Surrogate-model predictions

alpha-BeO, As on O's site next to I on O's site by ML-predicted HSE06 (remark: shallow levels aren't counted) -> transition level above valence band (+4/+3) 0.27 eV
α-Al2O3, substitutional Be on the Al sublattice paired with an O atom at an interstitial site by ML-HSE06 -> binding energy (positive if they attract) (Be_Al(-1) + O_i(0) → Be_Al–O_i(-1)) 0.65 eV
4H-SiC, first-neighbour pair formed by one Ti atom in place of a host Si atom and Sn substituting for C by surrogate HSE06 (remark: shallow levels aren't counted) -> E(+2/+1) − E_VBM 0.37 eV
periclase (MgO), Hf on Mg's site next to interstitial H by surrogate HSE06 (remark: shallow levels aren't counted) -> transition level above valence band (+1/0) 5.91 eV